Formula	Functional	Remark	Refractive index at 633 nm
Hf<sub>0.53</sub>Si<sub>0.44</sub>Li<sub>0.03</sub>O<sub>1.96</sub> glass	ML-r2SCAN with HSE06's shift	a learned potential made the glass; this method failed a lab check	1.80
amorphous La49Te37Bi14 oxide	ML-r2SCAN with HSE06's shift	a learned potential made the glass; this method failed a lab check	2.08
amorphous Te53Lu42Al5 oxide	ML-r2SCAN with HSE06's shift	a learned potential made the glass; this method failed a lab check	2.03
Si<sub>0.53</sub>Ge<sub>0.29</sub>Sr<sub>0.18</sub>O<sub>1.82</sub> glass	ML-r2SCAN with HSE06's shift	a learned potential made the glass; this method failed a lab check	1.59
Te<sub>0.62</sub>Ti<sub>0.21</sub>Ge<sub>0.13</sub>Al<sub>0.04</sub>O<sub>1.98</sub> glass	ML-r2SCAN with HSE06's shift	a learned potential made the glass; this method failed a lab check	2.13
La<sub>0.63</sub>Al<sub>0.24</sub>Hf<sub>0.13</sub>O<sub>1.56</sub> glass	ML-r2SCAN with HSE06's shift	a learned potential made the glass; this method failed a lab check	1.99
P<sub>0.68</sub>Hf<sub>0.32</sub>O<sub>2.34</sub> glass	ML-r2SCAN with HSE06's shift	a learned potential made the glass; this method failed a lab check	1.66
amorphous Al74Ba26 oxide	ML-r2SCAN with HSE06's shift	a learned potential made the glass; this method failed a lab check	1.69